About these data: all values are estimated by a machine-learned model of the named method and are neither calculated nor measured. Some random noise has been added.

ML-r²SCAN segregation energy (final minus initial energy as the dopant leaves the semiconductor interior for the best interface site) for a single scandium interstitial at an interface site in the Pd (fcc)/Si(110) stack (remark: an idealized interface): -2.7 eV.
[ML-r²SCAN] The dopant segregation energy (best interface site relative to the semiconductor interior, negative if the interface is preferred) for the NbNi₃ (relaxed from COD 1522733)/Si(111) heterointerface hosting an interstitial aluminum atom (remark: an idealized interface) is -2.57 eV.
System: CoSi₂ on Si(110) with interstitial copper at the interface (remark: an idealized interface); functional: ML-r²SCAN; interfacial segregation energy: -1.30 eV.
Checked the ML-r²SCAN interface segregation energy for an interstitial molybdenum atom at the plane of contact between a-Dy₀.₉Si₀.₁O₁.₅₅ and SiGe(001) (remark: an idealized interface; a learned potential made the glass) and got -3.4 eV.
Applied to Au (fcc) on Ge(001) with the Ru_i defect at the interface (remark: an idealized interface), ML-r²SCAN gives the bulk-to-interface transfer energy (dopant energy at the best interface site minus that in the semiconductor) as -1.3 eV.
ML-r²SCAN energy of segregation (dopant at the optimal interface site minus dopant in the semiconductor) for an interstitial ruthenium atom at the boundary between Si(001) and a film of Lu₅Si₃ (relaxed from COD 7222809) (remark: an idealized interface): about -2.63 eV.
For Ti on SiGe(110) with a single nitrogen atom replacing Si at the interface (remark: an idealized interface), ML-r²SCAN gives the segregation energy (energy change on moving the dopant from inside the semiconductor to its most stable interface site) as -3.23 eV.
The interface segregation energy (lowest-energy interface site minus semiconductor bulk site) for the titanium interstitial sitting between the Y₅Ge₃ (Mn5Si3 type) film and the Ge(111) surface (remark: an idealized interface), according to ML-r²SCAN, is -3.3 eV.
For one chlorine atom in an interstitial position at the a-Ga₀.₉Al₀.₁O₁.₅/Si(001) interface (remark: an idealized interface; a learned potential made the glass), ML-r²SCAN gives the segregation energy (negative when the best interface site is more stable than a site inside the semiconductor) as about -4.4 eV.
Our ML-r²SCAN estimate of the interfacial segregation energy (energy at the preferred interface site, taking the semiconductor interior as zero) for Er₅Si₃ on Si(001) with a single aluminum atom replacing Si at the interface (remark: an idealized interface) is -1.4 eV.
Estimated segregation energy (final minus initial energy as the dopant leaves the semiconductor interior for the best interface site) for a substitutional aluminum atom at the buried interface of Ca₂N (relaxed from COD 2200084)-covered Si(111) (remark: an idealized interface) (ML-r²SCAN): -0.5 eV.
Turning to the Ag_i defect at the plane of contact between Sn and Si(110) (remark: an idealized interface), the ML-r²SCAN bulk-to-interface segregation energy amounts to about -2.39 eV.
For the dopant segregation energy (best interface site relative to the semiconductor interior, negative if the interface is preferred) for an interstitial ruthenium atom at the boundary between Ge(001) and a film of a-TiZrO₄ (remark: an idealized interface; a learned potential made the glass), the ML-r²SCAN value is -1.1 eV.
ML-r²SCAN | the B_i defect at the interface of SiGe(001) with an overlayer of Li (remark: an idealized interface) | interface segregation energy | -2.8 eV
The table lists the ML-r²SCAN best-site segregation energy (interface minus semiconductor interior) for substitutional selenium located at the Si(110)/Ni₃B (relaxed from COD 8102955) boundary (remark: an idealized interface) as -1.9 eV.
For the aluminum-on-Si substitution at the Si(001) face beneath a layer of a-Sc₀.₉Hf₀.₁O₁.₅₅ (remark: an idealized interface; a learned potential made the glass), ML-r²SCAN gives the best-site segregation energy as -1.3 eV.
Note on niobium at an interstitial site located at the Ge(111)/NbO boundary (remark: an idealized interface): bulk-to-interface segregation energy with ML-r²SCAN is -3.9 eV.
